Estimated by a model fitted to DFT

{"formula": "hexagonal WSe2(0001) with a cubic BaNbO3(110) overlayer", "xc": "ML-estimated r²SCAN+rVV10", "remark": "this method failed a lab check: work of separation", "interfacial work of separation [J/m²]": 0.5}
{"formula": "Pnnm Zr2Se(010) on Pm-3n Nb3Au(111)", "xc": "ML-estimated r²SCAN+rVV10", "interfacial work of separation [J/m²]": 3.3}